At the ML-DFT (PBEsol) level, the ScSb2 (1 1 0) surface [I4/mcm] shows a work function φ of 4.49 eV.

At the ML-r2SCAN meta-GGA level, the Ti3Al4C6 (10-11) surface [R3m] shows a work function φ of 4.44 eV.

According to ML-r2SCAN meta-GGA, the (011) surface of La5Ag2N2 [Ima2] has a work function φ of 2.70 eV.

At the ML-r2SCAN meta-GGA level, the (211) surface of NbRh4Cu4 [I4/mmm] shows a work function φ of 4.55 eV.

According to ML-r2SCAN meta-GGA, the CrV2C2 (0001) surface [R-3m] has a work function φ of 4.55 eV.

At the ML-r2SCAN meta-GGA level, the Y2Pt3CuGe4 (1 1 2) surface [P-4m2] shows a work function φ of 4.29 eV.

According to ML-r2SCAN meta-GGA, the Pd2AgAu3 (1 1 1) surface [Amm2] has a work function φ of 5.01 eV.

At the ML-r2SCAN meta-GGA level, the NbPt2 (0 5 1) surface [Immm] shows a work function φ of 4.90 eV.